Machine-learning estimates, not calculations

According to estimated r²SCAN+rVV10, Pnnm Pd2B(101) on Cmcm Y3Ge4(001) has an ideal work of separation of 2.56 J/m². According to estimated r²SCAN+rVV10, Fm-3m Ca(100) on I4/mcm Nb5Ge3(110) has an ideal work of separation of 2.18 J/m². At the estimated r²SCAN+rVV10 level, the P6_3/mmc manganese antimonide (10-11)/P-3m1 CaZn2As2 (10-11) interface (remark: this method failed a lab check: work of separation) shows an ideal work of separation of 0.96 J/m². According to estimated r²SCAN+rVV10, the I4_1/amd dimolybdenum nitride (001)/Fm-3m lithium fluoride (100) interface (remark: this method failed a lab check: work of separation) has an ideal work of separation of 0.66 J/m². According to estimated r²SCAN+rVV10, the Pm-3m VRh3 (100)/Fd-3m HfMo2 (111) interface has an ideal work of separation of 5.67 J/m². At the estimated r²SCAN+rVV10 level, P6/mmm LaGa2(10-11) on Pm-3m HoRh(110) shows an ideal work of separation of 2.24 J/m². According to estimated r²SCAN+rVV10, the I4/mmm NbPd3 (112)/R-3c lanthanum aluminate (10-11) interface (remark: this method failed a lab check: work of separation) has an ideal work of separation of 1.67 J/m². According to estimated r²SCAN+rVV10, I-42d CaGeN2(001) on P-43m Cu3NbS4(100) has an ideal work of separation of 1.22 J/m². At the estimated r²SCAN+rVV10 level, the F-43m SiGe (110)/F-43m indium antimonide (100) interface shows an ideal work of separation of 1.23 J/m². According to estimated r²SCAN+rVV10, P63/mmc Os(0001) on Pm-3m Pd3Sn(100) has an ideal work of separation of 4.41 J/m². According to estimated r²SCAN+rVV10, the I4/mcm ditungsten boride (001)/Fd-3m HfW2 (100) interface has an ideal work of separation of 6.54 J/m². According to estimated r²SCAN+rVV10, the P6/mmm yttrium disilicide (10-11)/P6_3/mmc strontium (10-10) interface has an ideal work of separation of 1.42 J/m². At the estimated r²SCAN+rVV10 level, the Fm-3m LaMg3 (110)/Cmcm scandium monosilicide (001) interface shows an ideal work of separation of 1.79 J/m². At the estimated r²SCAN+rVV10 level, the Fm-3m sodium oxide (111)/P6_3/mmc gallium selenide (0001) interface shows an ideal work of separation of 0.29 J/m². According to estimated r²SCAN+rVV10, the strontium (001)/B-type pentoxide-structured tantalum pentoxide (110) interface (remark: this method failed a lab check: a work of adhesion's change between two substrates) has an ideal work of separation of 1.84 J/m². According to estimated r²SCAN+rVV10, Pnma CsPbBr3(010) on Pnma LaAsTe(001) has an ideal work of separation of 0.96 J/m². According to estimated r²SCAN+rVV10, the P6/mmm titanium diboride (0001)/P-4m2 InGaP2 (112) [zincblende (110)] interface (remark: this method failed a lab check: work of separation) has an ideal work of separation of 3.33 J/m². According to estimated r²SCAN+rVV10, the R-3c alumina (0001)/P6_3/mmc SrIn2P2 (0001) interface has an ideal work of separation of 1.02 J/m². At the estimated r²SCAN+rVV10 level, the Imm2 Cu2SnTe3 (010)/F-43m beryllium selenide (110) interface (remark: this method failed a lab check: work of separation) shows an ideal work of separation of 0.21 J/m². At the estimated r²SCAN+rVV10 level, the I4/mmm indium (101)/R-3 chromium(III) chloride (0001) interface (remark: this method failed a lab check: work of separation) shows an ideal work of separation of 0.26 J/m². At the estimated r²SCAN+rVV10 level, the I4/mmm TiGa3 (112)/Cmcm Gd3NbO7 (010) interface (remark: this method failed a lab check: work of separation) shows an ideal work of separation of 1.11 J/m². According to estimated r²SCAN+rVV10, the P6/mmm ytterbium disilicide (10-11)/P-6m2 niobium nitride (10-12) interface has an ideal work of separation of 2.98 J/m². According to estimated r²SCAN+rVV10, the P-42_1m barium triselenide (101)/R-3c tellurium trioxide (0001) interface has an ideal work of separation of 1.82 J/m². According to estimated r²SCAN+rVV10, the Pm-3m TbHg (110)/P6/mmm niobium diboride (10-11) interface has an ideal work of separation of 2.5 J/m². According to estimated r²SCAN+rVV10, the I4/mcm pentatantalum trisilicide (110)/Pm-3m FeNi3 (110) interface has an ideal work of separation of 5.2 J/m². According to estimated r²SCAN+rVV10, the cobalt aluminide (110)/wolframite-structured magnesium tungstate (−111) interface (remark: this method failed a lab check: a work of adhesion's change between two substrates) has an ideal work of separation of 1.14 J/m². At the estimated r²SCAN+rVV10 level, the P4/nmm Ta2Se (001)/Pm-3m FeCo (110) interface shows an ideal work of separation of 1.31 J/m². At the estimated r²SCAN+rVV10 level, Fm-3m Ni(100) on P63/mmc Ti2AlN(10-10) shows an ideal work of separation of 3.01 J/m². At the estimated r²SCAN+rVV10 level, Rh(001) on MoB(110) (α-MoB structure) (remark: this method has passed no lab check, and failed one on pairs that react) shows an ideal work of separation of 4.73 J/m². At the estimated r²SCAN+rVV10 level, the Fm-3m lanthanum monoselenide (100)/Fm-3m sodium fluoride (100) interface (remark: this method failed a lab check: work of separation) shows an ideal work of separation of 0.42 J/m². At the estimated r²SCAN+rVV10 level, the Im-3m lithium (100)/Pnnm Ti2Se (100) interface shows an ideal work of separation of 1.68 J/m². According to estimated r²SCAN+rVV10, Im-3m Cr(110) on I4/mcm Ta2Si(211) has an ideal work of separation of 4.3 J/m².